A fitted model's guesses for materials that may not exist.

Within ML-r2SCAN, Ca4P2O (I4/mmm) is found to have a transverse acoustic velocity of 4.27 km/s.